ML-r²SCAN with HSE06 band edges predicts that a Se-on-O substitution in LiC2O2 (space group C2/m) (in the growth that favours it most) (remark: further charges may be stable) has a formation energy (EF = Eg/2) of 1.03 eV.

ML-r²SCAN with HSE06 band edges gives an O-on-As substitution in Ga2AsP (space group R3m) (in the growth that favours it most) (remark: further charges may be stable) a formation energy (EF = Eg/2) of 2.27 eV.

an ML model of the study of a defect (r²SCAN, against HSE06's band edges) predicts that a Sb-on-Ge substitution in Ge3As13 (space group P1) (remark: further charges may be stable) has a formation energy of the defect with the Fermi level at mid-gap, under growth conditions that favour it of 0.65 eV.

ML-r²SCAN+rVV10 with HSE06 band edges predicts that I on Te's site in MoTe2 (space group R3m) (in the growth that favours it most) (remark: further charges may be stable) has a formation energy (EF = Eg/2) of 1.49 eV.

an ML model of the study of a defect (r²SCAN, against HSE06's band edges) predicts that a Ge-on-B substitution in BP (space group F-43m) (remark: further charges may be stable) has a formation energy of the defect with the Fermi level at mid-gap, under growth conditions that favour it of 1.93 eV.

ML-r²SCAN with HSE06 band edges gives a Nb-on-Hf substitution in barium hafnium oxide (BaHf2O5) (space group C2/m) (in the growth that favours it most) (remark: further charges may be stable) a formation energy (EF = Eg/2) of 0.02 eV.

an ML model of the study of a defect (r²SCAN, against HSE06's band edges) gives a Ga-on-Nb substitution in lithium copper niobium sulfide (LiCu2NbS4) (space group P31) (remark: further charges may be stable) a formation energy of the defect with the Fermi level at mid-gap, under growth conditions that favour it of 1.30 eV.

ML-r²SCAN with HSE06 band edges predicts that a W-on-Ge substitution in SiSnGe8 (space group P-4m2) (in the growth that favours it most) (remark: further charges may be stable) has a formation energy (EF = Eg/2) of 3.85 eV.

ML-r²SCAN with HSE06 band edges gives a Bi-on-Cs antisite in cesium yttrium bismuth telluride (Cs2YBiTe) (space group Pbcm) (in the growth that favours it most) (remark: further charges may be stable) a formation energy (EF = Eg/2) of 1.37 eV.

ML-r²SCAN with HSE06 band edges predicts that the Ba self-interstitial in barium calcium sulfide (BaCaS2) (space group Pnma) (in the growth that favours it most) (remark: further charges may be stable) has a formation energy (EF = Eg/2) of 2.67 eV.

an ML model of the study of a defect (r²SCAN+rVV10, against HSE06's band edges) gives H in an interstitial position in zinc cadmium selenide (Zn2CdSe3) (space group P2) (remark: further charges may be stable) a formation energy of the defect with the Fermi level at mid-gap, under growth conditions that favour it of 1.81 eV.

an ML model of the study of a defect (r²SCAN, against HSE06's band edges) predicts that interstitial S in MgBe2O3 (space group Cmc21) (remark: further charges may be stable) has a formation energy of the defect with the Fermi level at mid-gap, under growth conditions that favour it of 6.05 eV.

ML-r²SCAN with HSE06 band edges gives a Sb-on-Si substitution in SrSiO3 (space group C2/c) (in the growth that favours it most) (remark: further charges may be stable) a formation energy (EF = Eg/2) of 1.68 eV.

ML-r²SCAN with HSE06 band edges gives a N-on-O substitution in GeO2 (space group Pbcn) (in the growth that favours it most) (remark: further charges may be stable) a formation energy (EF = Eg/2) of 2.63 eV.

ML-r²SCAN with HSE06 band edges predicts that Mn on Si's site in CaSi(BO3)2 (space group R-3) (in the growth that favours it most) (remark: further charges may be stable) has a formation energy (EF = Eg/2) of -0.12 eV.

an ML model of the study of a defect (r²SCAN, against HSE06's band edges, with one trapped carrier's self-interaction removed) gives a Li-on-Zn substitution in CdZn4Se4S (space group Imm2) (remark: further charges may be stable) a formation energy of the defect with the Fermi level at mid-gap, under growth conditions that favour it of 0.02 eV.

ML-r²SCAN with HSE06 band edges gives a Ho-on-Cd substitution in CdGeP2 (space group I-42d) (in the growth that favours it most) (remark: further charges may be stable) a formation energy (EF = Eg/2) of 1.74 eV.

ML-r²SCAN with HSE06 band edges predicts that a missing O atom in MgSiO3 (space group C2/c) (in the growth that favours it most) (remark: further charges may be stable) has a formation energy (EF = Eg/2) of 1.41 eV.

an ML model of the study of a defect (r²SCAN, against HSE06's band edges) gives a Ca-on-In substitution in copper zinc indium sulfide (Cu2ZnIn2S5) (space group Cm) (remark: further charges may be stable) a formation energy of the defect with the Fermi level at mid-gap, under growth conditions that favour it of 0.77 eV.

an ML model of the study of a defect (r²SCAN+rVV10, against HSE06's band edges) predicts that a Ga-on-Ni substitution in nickel oxide (NiO2) (space group P-3m1) (remark: further charges may be stable) has a formation energy of the defect with the Fermi level at mid-gap, under growth conditions that favour it of 1.53 eV.

ML-r²SCAN+rVV10 with HSE06 band edges predicts that a Mg-on-Al substitution in copper aluminum sulfide (CuAlS2) (space group I-42d) (in the growth that favours it most) (remark: further charges may be stable) has a formation energy (EF = Eg/2) of -0.23 eV.

ML-r²SCAN+rVV10 with HSE06 band edges gives a S-on-Ac antisite in actinium chromium sulfide (AcCrS3) (space group P21/m) (in the growth that favours it most) (remark: further charges may be stable) a formation energy (EF = Eg/2) of 2.09 eV.

ML-r²SCAN with HSE06 band edges gives Ga on Mg's site in Mg3Ga2N4 (space group C2/c) (in the growth that favours it most) (remark: further charges may be stable) a formation energy (EF = Eg/2) of 0.50 eV.

ML-r²SCAN with HSE06 band edges predicts that an O-on-Se substitution in bismuth copper palladium selenide (BiCuPdSe3) (space group P212121) (in the growth that favours it most) (remark: further charges may be stable) has a formation energy (EF = Eg/2) of 1.27 eV.